According to ML-r²SCAN+rVV10, Si0.84Y0.16O1.7N0.15 glass (remark: a learned potential made the glass) has an E of 81 GPa. According to ML-r²SCAN+rVV10, amorphous Hf43W37La20 oxide (remark: a learned potential made the glass) has an E of 72 GPa.